Surrogate-model predictions

[estimated r²SCAN+rVV10] TiSi(001) deposited on CuAl2(110): separation work = 2.35 J m-2
[estimated r²SCAN+rVV10] FePt(001) deposited on MnTe(0001) (remark: this method failed a lab check: work of separation): separation work = 1.87 J m-2
[estimated r²SCAN+rVV10] PtSb(10-10) deposited on Ta3B2(111): separation work = 3.05 J m-2
[estimated r²SCAN+rVV10] SiS2(100) deposited on LaFeO3(110): separation work = 0.78 J m-2